Approximate values from a learned model (not simulated directly):

crystal & symmetry & system & method & remark & result \\
\hline
monoclinic Ag$_{2}$CO$_{3}$ (silver(I) carbonate) & C2/c, No. 15 & - & ML-r2SCAN+rVV10 & - & effective mass (holes) 1.8 m_0 \\
rhombohedral LaAlO$_{3}$(0001)/Cu$_{3}$PSe$_{4}$(010) heterojunction & - & - & ML-r2SCAN+rVV10 with HSE06 band edges & - & valence band offset ΔE$_{v}$ (positive if lower in Cu$_{3}$PSe$_{4}$) -2.7 eV \\
Zn$_{0.3125}$Cd$_{0.6875}$Te/Zn$_{0.375}$Cd$_{0.125}$Mg$_{0.5}$Se heterostructure, coherently strained to (001)-oriented GaSb & - & - & ML-HSE06 + SOC & this method failed a lab check & conduction band offset ΔE$_{c}$ (positive if lower in Zn$_{0.3125}$Cd$_{0.6875}$Te) -0.2 eV \\
monoclinic Tl$_{2}$CrMoO$_{6}$ & C2/c, No. 15 & (110) face, from the bulk band edges & ML-hybrid DFT (HSE06) & - & IP 5.7 eV \\